Estimates, from a fitted model

# ML-estimated average atomic volume [Å³/atom]; ML-estimated bulk modulus [gigapascals]; ML-estimated highest optical phonon frequency [cm-1]
Ag2Ge2S5, 22.1 29.4 440
KSb2F12, 15.03 15.0 710
K3Ag3Rh2F12, 15.56 47.4 550
LaH2AsCO5, 12.04 56 2300
KGd4CoO8, 14.07 124 680
Li8GeC4Br4, 18.18 22.3 1400
K4GeSb6, 36.6 17.7 240
DyCo2B2C, 10.76 188 1000